{"compound": "GaBeAsS", "space_group": "R3m", "method": "ML-r2SCAN", "highest transverse thin-film piezoelectric coefficient e_31,f [C/m2]": 0.18}
{"compound": "Pt7Cu8NbLa14O46", "space_group": "P-1", "method": "ML-r2SCAN", "below-gap reflectance": 0.21}
{"compound": "CsPBr6", "space_group": "C2/m", "method": "ML-r2SCAN+SOC", "E_g (r2SCAN+SOC) [eV]": 0.8}
{"compound": "V2LaRb3O8", "space_group": "P-3m1", "method": "ML-r2SCAN shifted to the HSE06 gap", "optical absorption edge at 1 μm⁻¹ (direct transitions only) [eV]": 5.2}
{"compound": "PuFeSi2", "space_group": "Cmcm", "method": "ML-r2SCAN", "resistivity–mean free path product (ρλ) [×10⁻¹⁶ Ω m²]": 36}
{"compound": "melt-quenched amorphous Te0.48Zr0.31Nb0.21O2.1", "method": "ML-r2SCAN+rVV10", "remark": "a learned potential made the glass", "average bond length d_avg [Å]": 2.02}
{"compound": "ReW2Ca2CsO12", "space_group": "C2/c", "method": "ML-r2SCAN+SOC", "CB spin-splitting coefficient α [eV Å]": 0.000}
{"compound": "IrSi3P3", "space_group": "P1", "system": "(111) slab, from the bulk band edges", "method": "ML-HSE06", "E_vac − E_CBM [eV]": 3.9}